{"compound": "Li2Zn9Ag4Sn4Au13", "space_group": "No. 10", "method": "ML-r²SCAN", "width of hyperbolic range [eV]": 0.000}
{"compound": "TcP3 (100)/SrTiO3 (100) junction", "method": "ML-r²SCAN+rVV10", "shortest distance across [Å]": 1.64}